Estimates, from a fitted model

Columns: ML-estimated Poisson's ratio; ML-estimated highest Γ-point phonon frequency [meV]; ML-estimated Youngs modulus [GPa]
MgHo2Si2: 0.19 43.5 150
Pt3AlC: 0.36 75.0 190
La2Zr2O5Se2: 0.29 74.6 140
Ba0.42Ni4Sb10.61Sn1.39: 0.27 27.4 110
Er4Te3Se4: 0.29 24.7 62
ZrB1.8Ni0.2: 0.18 95.7 410
CrNiWO6: 0.30 112 210
Fe0.05Ni0.95: 0.30 37.0 220